Machine-learning estimates, not calculations

| Formula | Theory | Remark | Work of separation [J/m^2] |
|---|---|---|---|
| Pa-3 MgTe2(100) on Pnna GeAsSe(001) | ML-predicted r²SCAN+rVV10 | - | 0.2 |
| Pm-3m ZrRh3(100) on Pm-3m LaZn(110) | ML-predicted r²SCAN+rVV10 | - | 3.9 |
| Ag2ZnSnS4(001) (I-42m)/MnSe(100) (Fm-3m) interface | ML-predicted r²SCAN+rVV10 | - | 0.8 |
| LaRu2(100) (Fd-3m)/CrB4(101) (Pnnm) interface | ML-predicted r²SCAN+rVV10 | - | 3.8 |
| Ni5Ge3(110) (C2)/BP(111)B (F-43m) interface | ML-predicted r²SCAN+rVV10 | this method failed a lab check: work of separation | 3.1 |
| PtGe2(110) (Pnnm)/SrNbO3(010) (Pnma) interface | ML-predicted r²SCAN+rVV10 | - | 1.3 |
| SrSn(010) (Cmcm)/AgCoO2(0001) (P63/mmc) interface | ML-predicted r²SCAN+rVV10 | this method failed a lab check: work of separation | 2 |
| ScAl3C3(0001) (P63/mmc)/Ba5Nb4O15(0001) (P-3m1) interface | ML-predicted r²SCAN+rVV10 | - | 1.8 |
| PtAl(100) (P213)/HfSiS(001) (P4/nmm) interface | ML-predicted r²SCAN+rVV10 | - | 1.2 |
| GaSe(0001) (P-6m2)/KLaO2(0001) (R-3m) interface | ML-predicted r²SCAN+rVV10 | - | 0.2 |
| Th(111) (Fm-3m)/Lu2WO6(001) (P2/c) interface | ML-predicted r²SCAN+rVV10 | this method failed a lab check: work of separation | 2.7 |
| P42/n Nb3Si(110) on P42/mnm TaO2(100) | ML-predicted r²SCAN+rVV10 | - | 3.1 |